| Formula | Space group | Method | Bulk modulus B_0 [GPa] |
|---|---|---|---|
| LaY2ZrN4 | P2/m | ML-r²SCAN | 179 |
| Ga2In3 | P2/c | ML-r²SCAN | 44.8 |
| La3Zn15Cu7Ir | P63 | ML-r²SCAN | 98 |
| LaGeClF6 | P21/m | ML-r²SCAN | 59 |
| HoSc5In5GaRh7 | C222 | ML-r²SCAN | 125 |
| Y3Ti3W2 | P4mm | ML-r²SCAN | 78 |
| Ba14Ti5In20Hg3 | P63mc | ML-r²SCAN | 35.0 |
| K2LiSn3Bi9 | P21/m | ML-r2SCAN+rVV10 | 24.6 |